# ML estimates for real and hypothetical materials (not calculations)

| Formula | Symmetry | Method | Electronic part of the relative permittivity (εel) |
|---|---|---|---|
| F20Mo3Ni | P-1, no. 2 | ML-HSE06 | 2.38 |